ML estimates.

According to ML-r2SCAN+rVV10, the (100) surface of NbMn2Ge in Fm-3m has a workfunction of 3.79 eV.

According to ML-r²SCAN, the (001) surface of YNaS2 in Cm has a meta-GGA (r2SCAN) adsorption energy for *H of 1.54 eV.

At the ML-r²SCAN level, PbNa2BaO3 in Cm shows an average electron effective mass of 1.09 m_0.

According to ML-r²SCAN, Cu12Cd3BeTe4Se12 in P1 has a formation energy from the elements of -0.28 eV per atom.

According to ML-r²SCAN, ordered Mg2Sn0.5Ge0.5 in R-3m (remark: without LO-TO splitting) has a highest Γ-point phonon frequency of 263 1/cm.

According to ML-r2SCAN+rVV10, the (331) surface of RhZn6 in Fm-3m has a surface energy per unit area of 1.41 J/m2.

According to ML-GGA-PBEsol, Ga3Ba4Si in P4bm has a bulk modulus B_0 of 26.6 GPa.

According to ML-r2SCAN+rVV10 with HSE06 band edges, tetragonal PrOI(001) grown on stannite-type Ag2ZnSnS4(001) (remark: 4f levels left out) has a band offset VBM(film) − VBM(substrate) of -1.67 eV.

At the ML-DD-RSH-CAM level, Si_Al in Al2Ba3F12 in Pnnm (remark: further charges may be stable) shows a (-/0) defect level above the top of the valence band of 9.34 eV.

At the ML-r2SCAN+rVV10 level, ScYP2 in P6/m shows a predicted energy gap of 0.00 eV.

At the ML-HSE level, amorphous 65.5Al2O3·27.6SiO2·6.9Y2O3 (remark: a learned potential made the glass) shows a predicted E_gap (incl. tail states) of 5.40 eV.

At the ML-r2SCAN+rVV10 with HSE06 band edges level, orthorhombic Ca2Si(001) covered by tetragonal Ti5Si4(001) (remark: this method failed a lab check) shows a Schottky barrier height for electrons of 0.50 eV.

At the ML-r2SCAN+rVV10 level, Fm-3m ZrC(100) on Pm-3m NiAl(110) (remark: this method failed a lab check) shows a work of separation of 2.32 J/m2.

At the ML-r2SCAN+rVV10 level, orthorhombic Ca2Ga2O5(010) covered by trigonal CaCd2Sb2(0001) (remark: this method failed a lab check) shows a work of separation of 0.87 J/m2.

At the ML-r2SCAN+rVV10 with HSE06 band edges level, orthorhombic MoO3(100) covered by cubic LaPd3(111) (remark: this method failed a lab check) shows a Schottky barrier height for electrons of 0.21 eV.

At the ML-r²SCAN level, the (101) surface of AlNbHo in Pnma shows a surface energy per unit area of 1.47 J/m2.